Estimates for ideal, clean interfaces

Crystal & Theory & Work of separation [J/m²] \\
\hline
P2$_1$/c Pt$_5$Se$_4$(001) on an I4/mcm Ir$_3$Si(101) substrate & ML-r2SCAN+rVV10 & 2.1 \\